Formula	Space group	Theory	Remark	Result
RhZn5Al2	Pbam	ML-DFT (r2SCAN)	-	absorption of a small sphere in water (400 to 700 nm) 12 μm²/μm³
C<sub>12</sub>H<sub>11</sub>ClFeN	No. 4	ML-r2SCAN+rVV10	-	distance to the next conduction band 0.0 eV
CePdSb<sub>2</sub>	No. 129	ML-DFT (r2SCAN)	-	states at Fermi level with spin-orbit coupling 0.8 per eV per atom
EuMn<sub>3</sub>C<sub>2</sub>N<sub>2</sub>	No. 166	ML-DFT (r2SCAN)	-	lead of parallel spins over the best other order -57 meV per magnetic atom
NaV<sub>3</sub>O<sub>8</sub>	No. 164	ML-r2SCAN shifted to the HSE06 gap	-	estimated onset above band gap 0.29 eV
Cs2KSn2Br7	I4/mmm	ML-r2SCAN+rVV10 shifted to the HSE06 gap	-	refractive index at 589 nm 2.4
YSbScAlO6	P31m, No. 157	ML-DFT (r2SCAN)	-	magnetic moment 0.00 μB per atom
Ce<sub>4</sub>SnS<sub>2</sub>	No. 63	ML-DFT (r2SCAN)	probably metallic, and in good metals electrons carry most of the heat	minimum lattice thermal conductivity 0.52 W/(m K)